Predictions of a model fitted to DFT for real and hypothetical materials (not first-principles results).

the Ga0.5625In0.4375As–Ga0.8125In0.1875As heterointerface on In0.25Ga0.75As(001) was studied in ML-HSE06+SOC (remark: this method failed a lab check), where its valence band offset E_v(first layer) − E_v(second layer) equals 0.1 eV.
Al0.25Ga0.75As/Al0.8125Ga0.1875As0.625Sb0.375 on InP(001) was studied in ML-HSE06+SOC (remark: this method failed a lab check), where its valence band offset E_v(first layer) − E_v(second layer) equals 0.1 eV.